Estimates, from a fitted model

Each compound, then its ML-estimated volume modulus [GPa]
Sb3TaFe8 = 130
BaCl0.75I0.25F = 44
Zn3InSb3 = 49
Co8.67Fe0.33Se8 = 73
AlPO3 (R-3c, No. 167) = 72
Ca3NiSiO6 = 120
Hf2Lu2O7 = 180
SrMnRuSe2O9 = 57
Ba2TeO5 = 90
Ba0.92N4Sb7.83Sn4.17 = 41
HoRh2Al2C = 160
Na0.82Li0.18VO3 = 39
ZnBi2S4 = 37
Sr4Si2O7(OH)2 = 74
K6CeBr3Cl6 = 18
PtSnMo = 170
SrZnAsF = 62
Fd-3m Nd2Zr0.8Hf1.2O7 = 160
NdFeAsO0.8F0.2 = 100
Eu3As4Se9 = 33
SrS3 = 42
Tm0.9Co5.92Te0.08Sn6 = 130
Zr3AlGeN = 160
NiSn0.2Bi1.8 = 64